# ML estimates (not calculations)

formula  space group  theory  static dielectric constant
FeTaO4  P-1  ML-r²SCAN+U and HSE06  23.7
MoCaKF₆  R3  ML-r²SCAN+U and HSE06  5.57
InCsSe₂  C2/c  ML-r²SCANh  8.4
PdTlF₃  Cmcm  ML-HSEsol  10.3
RbKTeO₄  P31c  ML-DFT-r2SCAN  6.31
CaLi₄Si₂S₂  P3̄m1  ML-HSEsol  11.7
VSb3(PO4)6  P1  ML-r²SCAN+U and HSE06  6.7
SnIn₂ZnO₆  Ibca  ML-r²SCANh  12.3
Nd₃LaO₆  Ia3̄  ML-DFT-HSE06  15.5
Mg₅CaSb₄  P3̄m1  ML-r²SCAN and r²SCAN+rVV10  20.1
La₂Cu₂Ge₄O₁₃  P4̄  ML-r²SCAN and HSE06  11.7
Ni₃Hg₂TeO₈  C2/m  ML-r²SCANh  9.6
Cr2TiO5  Amm2  ML-DFT-r2SCAN  16.3
WPb₂O₃F₄  Cc  ML-DFT-r2SCAN  35.3
MgCuBiS₃  P4̄2m  ML-HSEsol  14.2
Co₂Zn₃SrK₂O₉  C2/m  ML-r²SCAN and HSE06  10.2
ordered ScGa₀.₁₂₅Al₀.₈₇₅O₃  R3̄  ML-DFT-HSE06  15.5
Ir₂CoVTaMgSb₃  Cm  ML-DFT-r2SCAN  30.1
ThCaO₃  C2/c  ML-DFT-r2SCAN  19.7
InSeI  I41/a  ML-DFT-HSE06  7.7
AlLaCaO₄  Cmcm  ML-DFT-r2SCAN  25.1
Be2GeB2O7  Imm2  ML-PBEsol+U  7.7
tantalum borate  I4₁/amd  ML-r²SCAN+U and HSE06  13.4
Ca₂MgSbN  P1̄  ML-DFT-r2SCAN  19.0
Sc₂Zn₂O₅  P3̄  ML-DFT-r2SCAN  16.5
TmPmO3  R-3c  ML-DFT-HSE06  29.1
Li2S·5H2O  Cmcm  ML-r²SCAN and r²SCAN+rVV10  5.74
ZnCaSr₅GeN₆  P3m1  ML-DFT-r2SCAN  17.1
Sm2NiMnO6  P21/c  ML-r²SCAN+U and HSE06  17.3
KHTeSF₄  P2₁  ML-DFT-r2SCAN  5.98
Cr₂NiS₄  C2/m  ML-r²SCAN and PBEsol+U  18.7
hafnium germanate  I4₁md  ML-DFT-r2SCAN  33.7